{"compound": "C12H10Cl2N2Zn", "space_group": "P-1", "method": "ML-r2SCAN+rVV10 shifted to the HSE06 gap", "photon energy hν at the 1 per micron onset of direct absorption [eV]": 3.35}
{"compound": "Mg3Zn2P2Ir10Au", "space_group": "C2/m", "method": "ML-r2SCAN", "ε″ (interband, 3 eV)": 14.5}